Machine-learning estimates for known or invented materials (not calculations).

When a film of IrGe on AlGaSb<sub>2</sub>(001) is calculated with ML-r2SCAN meta-GGA, the interface energy per unit area is 0.5 J m⁻².